Wherever a method is named below, the value is a machine-learned estimate of what it would give, not a calculation or measurement. Some random noise has been added.

The value we adopt for the surrogate r2SCAN+rVV10 work of adhesion (energy per area to part the interface into relaxed surfaces, leaving the impurity where the energy is lower) of Cu(111) in contact with Zr-ended ZrB2(0001) (aluminium diboride structure) across an interface containing S at 0.08 monolayer coverage (remark: this method has passed no lab check, and failed one on pairs that react) is 3.23 J/m².
Surrogate r2SCAN+rVV10 | an interface holding a sheet density of 9.7e14 Cr atoms per cm² between Ru(0001) and SrO(001) (rock salt structure) (remark: this method failed a lab check: a work of adhesion's change between two substrates) | relaxed separation work (lower of the values for leaving the impurity on the film or on the substrate) | about 1.97 J/m²
The surrogate r2SCAN+rVV10 number for the relaxed work of separation (impurity left on the energetically preferred surface) of C-ended tungsten carbide-type WC(0001) coated with Pd(001), with an amount of S equivalent to 2/3 ML at the boundary (remark: this method has passed no lab check, and failed one on pairs that react) is about 1.60 J/m2.
Going by surrogate r2SCAN, the relaxed work of separation (impurity left on the energetically preferred surface) for Al(111) on LaB6(111) (calcium hexaboride structure) with 9.0e14 atoms/cm² of Cr between them (remark: not checked against measurements) should be 2.7 J/m².
Question: For the Co(0001)/rutile-type TiO2(100) interface after the addition of 6.2e14 atoms/cm² of Mn (remark: not checked against measurements), what is the work of separation (relaxed separated slabs minus the joined interface, per unit area, with the impurity on its preferred side) in surrogate r2SCAN? Answer: about 1.4 J/m².
Evaluating the relaxed separation work for the Au(001)/In2O3(110) (bixbyite structure) interface after the addition of B at a coverage of 0.56 ML (remark: this method failed a lab check: a work of adhesion's change between two substrates) with surrogate r2SCAN+rVV10 gives 1.50 J/m2.
This section concerns a layer of Rh(111) on a substrate of Ti-ended 312 MAX-type Ti3SiC2(0001) with H at 0.11 monolayer coverage sandwiched between them (remark: not checked against measurements), whose work of separation after relaxation in surrogate r2SCAN is 5.31 J/m2.
Based on surrogate r2SCAN+rVV10, the relaxed interfacial work of separation for Pd(001) on HfO2(-111) (baddeleyite structure) with 12.2 atoms/nm² of S where the two meet (remark: this method failed a lab check: a work of adhesion's change between two substrates) is estimated at 0.4 J/m².
If you need the work of adhesion (energy per area to part the interface into relaxed surfaces, leaving the impurity where the energy is lower) for In(101) on Al-ended γ-LiAlO2-type LiAlO2(101) with P at a dose of 3.6e14 cm^-2 between them (remark: this method failed a lab check: a work of adhesion's change between two substrates), surrogate r2SCAN+rVV10 gives about 1.1 J/m2.
According to surrogate r2SCAN+rVV10, the relaxed film-substrate work of separation for an interface holding 5.1 atoms/nm² of S between La(111) and B-ended aluminium diboride-type ZrB2(0001) (remark: this method has passed no lab check, and failed one on pairs that react) equals 3.9 J/m2.
The surrogate r2SCAN value of the impurity-modified work of separation for Os(0001) in contact with fluorite-type CaF2(111) across an interface containing an amount of Cl equivalent to 1/2 ML (remark: not checked against measurements) is about 0.0 J/m2.
For a system consisting of rutile-type IrO2(110) covered first with 1.3e15 C atoms per square centimetre and then with Ir(001) (remark: this method has passed no lab check, and failed one on pairs that react), the surrogate r2SCAN+rVV10 relaxed work of adhesion is 3.1 J/m².
